# Machine-learning estimates for possibly hypothetical materials

Q: What does ML-r2SCAN+rVV10 with HSE06 band edges give for a lithium vacancy in LiMgSnI2Cl3 (space group C222) (remark: further charges may be stable)?
A: The trap level E_t − E_v (+1/0) is 0.26 eV.

Q: What does ML-r2SCAN+rVV10 with HSE06 band edges give for I4mm BaSrTi2O6 (100) [perovskite (110)]/P63/mmc Al5C3N (0001)?
A: The band offset VBM(BaSrTi2O6) − VBM(Al5C3N) is -2.63 eV.

Task: estimate the ML-r2SCAN+U result for Ba2NiPuO6 (space group Fm-3m).
Answer: electron effective mass 12.9 m₀

Task: estimate the ML-r2SCAN with hybrid band edges result for amorphous ZrO2 on monolayer WS2 (remark: a learned potential made the glass; this method failed a lab check).
Answer: electron injection barrier 1.41 eV

Task: estimate the ML-hybrid DFT (HSE06) result for amorphous 90.2SiO2–3.6Al2O3–6.2MgO (mol%) (remark: a learned potential made the glass).
Answer: estimated bandgap with tail states 6.02 eV

Q: What does ML-DFT (r2SCAN) give for Rh3As7 (111) (space group Im-3m)?
A: The ΔE_CO* (r2SCAN) is -1.40 eV.

Task: estimate the ML-hybrid DFT (HSE06) result for amorphous S76Y24 oxide (remark: a learned potential made the glass).
Answer: estimated bandgap with tail states 5.67 eV

Q: What does ML-HSE06 + SOC give for the interface of In0.1875Al0.8125As0.875Sb0.125 with Al0.4375Ga0.5625As0.5625P0.4375, (001) orientation, at the in-plane lattice constant of GaAs (remark: this method failed a lab check)?
A: The band offset VBM(In0.1875Al0.8125As0.875Sb0.125) − VBM(Al0.4375Ga0.5625As0.5625P0.4375) is 0.27 eV.

Q: What does ML-r2SCAN with HSE06's shift give for amorphous 73.4HfO2–26.6Nb2O5 (mol%) (remark: a learned potential made the glass; this method failed a lab check)?
A: The estimated optical band gap (Tauc) is 4.32 eV.

Q: What does ML-hybrid DFT (HSE06) give for calcium incorporated on the nitrogen sublattice in InN (space group P63mc) (remark: further charges may be stable)?
A: The trap level E_t − E_v (+1/0) is 0.60 eV.

Q: What does ML-r2SCAN+U give for Cs4V13Bi3O41 (space group P212121)?
A: The electron effective mass is 10.3 m₀.

Q: What does ML-r2SCAN+rVV10 give for LaCuSn (space group Pnma)?
A: The formation energy is -0.64 eV per atom.

Q: What does ML-hybrid DFT (HSE06) give for InYN2 (110) (space group Pmc21) (from the bulk band edges)?
A: The ionization energy is 4.60 eV.

Task: estimate the ML-r2SCAN+rVV10 with HSE06 band edges result for fluorine incorporated on the tellurium sublattice in C5H5AgClBr3Te3 (space group P21212) (remark: further charges may be stable).
Answer: trap level E_t − E_v (0/-1) 0.97 eV

Task: estimate the ML-r2SCAN+rVV10 result for the Cd (0001)/1L-PtTe2 contact.
Answer: ideal work of separation (unrelaxed) 0.57 J m-2

Q: What does ML-HSE06 + SOC give for the interface of InAsP (31.25% P) with InGaAs (68.75% In), (001) orientation, at the in-plane lattice constant of In0.75Al0.25As (remark: this method failed a lab check)?
A: The band offset CBM(In0.6875Ga0.3125As) − CBM(InAs0.6875P0.3125) is -0.11 eV.

Q: What does ML-r2SCAN+rVV10 give for amorphous 67.5SiO2–19.9Li2O–12.6Al2O3 (mol%) (remark: a learned potential made the glass)?
A: The density ρ is 2.39 g/cm3.

Task: estimate the ML-DFT (r2SCAN) result for Sc8GaSiPd6 (space group Cmmm).
Answer: B_0 113 GPa

Q: What does ML-r2SCAN+rVV10 give for amorphous Si0.75Y0.16Ba0.09O1.471N0.239 (remark: a learned potential made the glass)?
A: The density ρ is 3.27 g/cm3.

Task: estimate the ML-r2SCAN+rVV10 result for Mg2CdSnTe3Se (001) (space group Cm) (from the bulk band edges).
Answer: ionization energy 5.06 eV

Task: estimate the ML-r2SCAN+rVV10 result for the VTe2/1L-PtSe2 contact.
Answer: ideal work of separation (unrelaxed) 0.29 J m-2

Q: What does ML-DFT (r2SCAN) give for a film of Sr on GaN (10-10)?
A: The interfacial energy is 0.22 J m-2.

Q: What does ML-hybrid DFT (HSE06) give for SbTlTe (101) (space group Pnma) (from the bulk band edges)?
A: The ionization energy is 4.39 eV.

Task: estimate the ML-r2SCAN+rVV10 result for Zn8TeSe7 (space group F-43m).
Answer: lattice contribution to the thermal conductivity at room temperature (directional average, single isotope per element, r2SCAN + BTE) 14.5 W/(m K)